Estimates from a network trained on simulations for real and hypothetical materials (not calculations):

Task: estimate the ML-r²SCAN and HSE06 result for Ba2Zn3Se5 (I-4m2).
Answer: largest piezoelectric shear constant d 7 pC/N

Task: estimate the ML-r²SCAN+U and HSE06 result for HoLuMgMnO6 (R3).
Answer: largest piezoelectric shear constant d 5 pC/N

Task: estimate the ML-r2SCAN result for BaZnHf2O7 (Ama2).
Answer: largest piezoelectric shear constant d 12 pC/N

Q: What does ML-r²SCAN+rVV10 and r²SCAN give for CuSbCl4 (Pna21)?
A: The largest piezoelectric shear constant d is 24 pC/N.

Task: estimate the ML-r2SCAN result for CuInCl4 (P-42c).
Answer: largest piezoelectric shear constant d 22 pC/N

Q: What does ML-r²SCAN+U and HSE06 give for K3Mn2F7 (P21)?
A: The largest piezoelectric shear constant d is 6 pC/N.

Task: estimate the ML-r2SCAN result for Sb4Ge3O12 (I-43d).
Answer: largest piezoelectric shear constant d 1.8 pC/N

Q: What does ML-r2SCAN give for Ca3In4O9 (Cmm2)?
A: The largest piezoelectric shear constant d is 11 pC/N.

Task: estimate the ML-r2SCAN result for Zn2GeS4 (I-42m).
Answer: largest piezoelectric shear constant d 5 pC/N

Task: estimate the ML-r²SCAN+U and HSE06 result for ZnCrSeH5 (P63mc).
Answer: largest piezoelectric shear constant d 5 pC/N

Task: estimate the ML-r²SCAN+rVV10 and r²SCAN result for Ag2SnTeS2 (Imm2).
Answer: largest piezoelectric shear constant d 17 pC/N

Task: estimate the ML-r2SCAN result for BaGeS2 (Pm).
Answer: largest piezoelectric shear constant d 14 pC/N